# Surrogate-model predictions for known or invented materials

When YSc2SiOs (space group Cmcm) is calculated with ML-r²SCAN, the ω_p is 2.6 eV.
When Hf3MnPd13Pt (space group Cmme) is calculated with ML-r²SCAN, the ω_p is 3.5 eV.
When Au2SSe2 (space group C2/m) is calculated with ML-r2SCAN+rVV10, the ω_p is 2.0 eV.
When Mg2RuSi3 (space group P4/mmm) is calculated with ML-r²SCAN, the ω_p is 5.7 eV.
We ran ML-r²SCAN on ScZr (space group Pnma) and found that its Drude plasma frequency calculated with r2SCAN is 2.7 eV.
We ran ML-r²SCAN on CaZn2Si2 (space group P4/nmm) and found that its ω_p is 5.1 eV.
We ran ML-r²SCAN on La2Pt2Cu (space group P-1) and found that its ω_p is 2.8 eV.
We ran ML-r²SCAN on ZrMgNiAg (space group F-43m) and found that its ω_p is 4.8 eV.